Surrogate-model predictions

- molybdenum diboride (10$\bar{1}$4)/BaCu$_2$S$_2$(001): ML-estimated r2SCAN+rVV10 (remark: this method failed a lab check: work of separation) work of separation 2.5 J/m²
- Fm-3m LiCl(100) on P-4m2 HgCdTe2(112) [zincblende (110)]: ML-estimated r2SCAN+rVV10 work of separation 0.2 J/m²
- Fm-3m Cu(100) on Fm-3m Ir(111): ML-estimated r2SCAN+rVV10 work of separation 4.21 J/m²
- nickel arsenide (10$\bar{1}$0)/tantalum tetratelluride (100): ML-estimated r2SCAN+rVV10 work of separation 0.39 J/m²
- dihafnium silicide (211)/Ti$_2$GaC(0001): ML-estimated r2SCAN+rVV10 work of separation 4.12 J/m²
- gold(100)/copper antimony disulfide (001): ML-estimated r2SCAN+rVV10 (remark: this method failed a lab check: work of separation) work of separation 1.16 J/m²
- germanium monosulfide (100)/zinc selenide (110): ML-estimated r2SCAN+rVV10 work of separation 0.29 J/m²
- indium monosulfide (010)/RbDyS$_2$(0001): ML-estimated r2SCAN+rVV10 work of separation 0.35 J/m²
- IrGe(011)/niobium(110): ML-estimated r2SCAN+rVV10 work of separation 4.11 J/m²
- cerium(111) bonded to Mo-terminated trimolybdenum silicide (001) (A15 type): ML-estimated r2SCAN+rVV10 (remark: this method has passed no lab check, and failed one on pairs that react) work of separation 3.42 J/m²
- R-3 ZnPtF6(01-12) on R-3c Ga2O3(01-12): ML-estimated r2SCAN+rVV10 work of separation 0.98 J/m²
- AgScO$_2$(0001)/SnF$_3$(111): ML-estimated r2SCAN+rVV10 work of separation 1.22 J/m²
- P6/mmm YGa2(0001) on I-42d CuInSe2(101): ML-estimated r2SCAN+rVV10 (remark: this method failed a lab check: work of separation) work of separation 2.68 J/m²
- Fm-3m NiSi2(111) on P42/mnm NiF2(110): ML-estimated r2SCAN+rVV10 (remark: this method failed a lab check: work of separation) work of separation 0.74 J/m²
- P63/mmc Hf3Al3C5(0001) on R-3m PtCoO2(0001): ML-estimated r2SCAN+rVV10 work of separation 5.76 J/m²
- Co$_2$FeAl(110)/antimony selenide (100): ML-estimated r2SCAN+rVV10 (remark: this method failed a lab check: work of separation) work of separation 2.03 J/m²
- I4/mcm CuAl2(101) on C2/m AlNbO4(001): ML-estimated r2SCAN+rVV10 (remark: this method failed a lab check: work of separation) work of separation 0.83 J/m²
- palladium monosilicide (111)/LaZn$_5$(10$\bar{1}$0): ML-estimated r2SCAN+rVV10 work of separation 2.93 J/m²
- copper(111)/ScPtSb(110): ML-estimated r2SCAN+rVV10 (remark: this method failed a lab check: work of separation) work of separation 2.45 J/m²
- Fd-3m ScNi2(110) on Fm-3m RbCl(100): ML-estimated r2SCAN+rVV10 (remark: this method failed a lab check: work of separation) work of separation 0.64 J/m²
- strontium molybdate (101)/magnesium pyrovanadate (001): ML-estimated r2SCAN+rVV10 work of separation 0.67 J/m²
- vanadium nitride (100)/magnesium metagermanate (110): ML-estimated r2SCAN+rVV10 (remark: this method failed a lab check: work of separation) work of separation 0.82 J/m²
- cobalt(0001) bonded to lanthanum indate (010) (orthorhombic perovskite type): ML-estimated r2SCAN+rVV10 (remark: this method failed a lab check: a work of adhesion's change between two substrates) work of separation 2.1 J/m²
- Ti$_2$AlC(0001)/magnesium silicide (111): ML-estimated r2SCAN+rVV10 (remark: this method failed a lab check: work of separation) work of separation 2.18 J/m²
- cobalt monosilicide (110)/hexagonal cobalt(0001): ML-estimated r2SCAN+rVV10 work of separation 3.67 J/m²
- P63/mmc TaS2(0001) on P42/mnm RuO2(101): ML-estimated r2SCAN+rVV10 work of separation 0.44 J/m²
- platinum(100)/KErS$_2$(10$\bar{1}$4): ML-estimated r2SCAN+rVV10 (remark: this method failed a lab check: work of separation) work of separation 1.74 J/m²
- HfMo$_2$(111)/molybdenum disilicide (101): ML-estimated r2SCAN+rVV10 work of separation 4.55 J/m²
- molybdenum(110)/KNdS$_2$(10$\bar{1}$4): ML-estimated r2SCAN+rVV10 (remark: this method failed a lab check: work of separation) work of separation 1.39 J/m²
- Pm-3m Cu3Au(100) on P63/mmc Ti(0001): ML-estimated r2SCAN+rVV10 work of separation 4.34 J/m²
- AgMg(110) bonded to dititanium nitride (111) (anti-rutile type): ML-estimated r2SCAN+rVV10 (remark: this method has passed no lab check, and failed one on pairs that react) work of separation 2.14 J/m²
- P4/mbm Ta3B2(111) on Cmcm YGe(001): ML-estimated r2SCAN+rVV10 work of separation 2.96 J/m²